| Crystal | Functional | Barrier height Φ_Bn [eV] |
|---|---|---|
| film of Ru(0001) on BaF₂(110) | ML-r²SCAN+rVV10 with HSE06 band edges | 3.65 |
| film of Pd(001) on Li₃PO₄(110) | ML-r²SCAN+rVV10 with HSE06 band edges | 5.02 |
| film of Sc(0001) on baddeleyite-structured ZrO₂(1̄11) | ML-r²SCAN+rVV10 with HSE06 band edges | 0.86 |
| film of Ti(0001) on Ca-terminated CaZrO₃(010) | ML-r²SCAN+rVV10 with HSE06 band edges | 0.79 |
| film of TiN(001) on MgTiO₃(101̄4) | ML-r²SCAN+rVV10 with HSE06 band edges | 0.65 |
| film of Pb(111) on La₂SiO₅(1̄01) | ML-r²SCAN+rVV10 with HSE06 band edges | 2.78 |
| film of Zr(0001) on BaO-terminated BaZrO₃(001) | ML-r²SCAN+rVV10 with HSE06 band edges | 0.51 |
| film of Rh(001) on corundum-structured Ga₂O₃(112̄0) | ML-r²SCAN+rVV10 with HSE06 band edges | 1.15 |
| film of Pd(111) on ThO₂(110) | ML-r²SCAN+rVV10 with HSE06 band edges | 3.83 |
| film of Rh(001) on Ca-terminated CaTiO₃(010) | ML-r²SCAN+rVV10 with HSE06 band edges | 1.25 |
| film of Cu(001) on TeO₂(100) | ML-r²SCAN+rVV10 with HSE06 band edges | 1.73 |
| film of Al(001) on KBr(001) | ML-r²SCAN+rVV10 with HSE06 band edges | 2.84 |
| film of W(110) on ZnWO₄(010) | ML-r²SCAN+rVV10 with HSE06 band edges | 0.36 |
| film of CuZn(110) on AlF₃(101̄0) | ML-r²SCAN+rVV10 with HSE06 band edges | 2.45 |
| film of In(101) on SnO₂(110) | ML-r²SCAN+rVV10 with HSE06 band edges | -0.49 |
| film of Cu₃Au(111) on BaO(110) | ML-r²SCAN+rVV10 with HSE06 band edges | 1.08 |